According to ML-r2SCAN+rVV10, tetragonal diiron boride (101) deposited on orthorhombic ScAlN2(110) [wurtzite (10-10)] (remark: this method failed a lab check) has a separation work of 2.51 J m-2.
At the ML-r2SCAN meta-GGA level, a dilute Hf impurity in face-centered cubic silver shows a solution enthalpy referenced to the pure solute element of 0.55 eV.